Estimates, from a fitted model

For each compound: ML-estimated Young's modulus [gigapascals]; ML-estimated highest phonon frequency ω_max [wavenumbers]; ML-estimated modulus of compression [gigapascals]
barium samarium nickel oxide (Ba2SmNi3O7), 154 610 120
Ce2Mn3Ge7Pd9, 105 260 120
Mn8TiBi6Rh3, 75 260 68
tantalum copper antimonide (Ta2Cu3Sb2), 150 240 130
I2O7, 58 910 28
Pt3.76Rh2.24 intermetallic, 266 210 270
Sr6FeN5, 72 720 67
Ti0.36Ta0.3956Zr0.0344V0.21C, 495 730 280
cubic Ar0.9Sr0.1 (#225), 7.1 240 4.7
zirconium nickel gallium arsenide (Zr2Ni2GaAs), 191 290 150
Ba0.92Ni4Sb9.45Sn2.55, 105 220 77
Au0.4Cd0.6, 64 140 90
ytterbium tantalum niobium oxide (Yb3Ta0.9Nb0.1O7), 203 810 160